{"formula": "O₁₄Sr₃", "sg": "P2₁/c", "case": "fluorine atom occupying an oxygen lattice site (F(O))", "xc": "ML-HSE06", "remark": "further charges may be stable", "transition level above valence band (+1/0) [eV]": 0.61}
{"formula": "RbPt2S3", "sg": "R-3m", "case": "Br on S's site", "xc": "ML-DD-RSH-CAM", "remark": "further charges may be stable", "transition level above valence band (+1/0) [eV]": 1.38}
{"formula": "C28H16Cu2FeN12", "sg": "P-1", "case": "O on N's site", "xc": "ML-HSE06", "remark": "further charges may be stable", "transition level above valence band (+1/0) [eV]": 1.75}
{"formula": "Li₂Ni₃O₆Si", "sg": "Cc", "case": "oxygen-site vacancy (V(O))", "xc": "ML-DD-RSH-CAM", "remark": "further charges may be stable", "transition level above valence band (+1/0) [eV]": 3.01}
{"formula": "cadmium sulfide (CdS)", "sg": "F4̄3m", "case": "sulfur interstitial (Sᵢ)", "xc": "ML-r2SCAN+rVV10 with HSE06 band edges", "remark": "further charges may be stable", "transition level above valence band (+1/0) [eV]": 0.63}
{"formula": "AgGeO₅Sb", "sg": "C2/c", "case": "tungsten atom occupying an antimony lattice site (W(Sb))", "xc": "ML-HSE06", "remark": "further charges may be stable", "transition level above valence band (+1/0) [eV]": 1.95}
{"formula": "AlBMgO₄", "sg": "P1", "case": "aluminum-on-magnesium antisite defect (Al(Mg))", "xc": "ML-HSE06", "remark": "further charges may be stable", "transition level above valence band (+1/0) [eV]": 6.38}
{"formula": "Ba₃O₇Ti₂", "sg": "I4/mmm", "case": "oxygen interstitial (Oᵢ)", "xc": "ML-HSE06", "remark": "further charges may be stable", "transition level above valence band (+1/0) [eV]": 0.76}